Calculated results with some random noise added

SnO, +2 state of mobile interstitial Mo, tetragonal, unpaired electrons: 2 by approximate r2SCAN (remark: The search reached its limit of time before it had tried every likely hop, so a lower path is likelier than usual) -> migration energy (within the (0 0 1) plane) 1.57 eV
HfO2 [P21/c], migration of interstitial As, monoclinic, charge -1 by approximate HSE06 -> migration barrier (within the (1 0 0) plane) 1.39 eV
ZrSiO4 [I41/amd], interstitial Mn diffusion, zircon-type, charge 0, unpaired electrons: 3 by approximate r2SCAN -> hopping barrier for long-range diffusion (along [0 0 1]) 0.32 eV
CdTe [F-43m], interstitial Hf diffusion, zinc-blende, charge +4 by approximate HSE06 -> long-range migration barrier (in all three dimensions) 2.06 eV
GeO2 [P42/mnm], interstitial In diffusion, rutile, charge +3 by approximate r2SCAN (remark: In r2SCAN a form with the displaced host atom further from the guest, or the host further rearranged, lies up to 0.5 eV below the lowest compact form) -> diffusion barrier (along [0 0 1]) 0.77 eV
HfSiO4, He interstitial carrying total charge 0, zircon-type by approximate r2SCAN -> migration barrier (along [0 0 1]) 0.09 eV
AlAs [F-43m], Fe_Al bound to a nearest-neighbour Al vacancy [-3], zinc-blende, unpaired electrons: 5 by approximate HSE06 -> energy barrier for diffusion (excluding formation) (in all three dimensions) 1.43 eV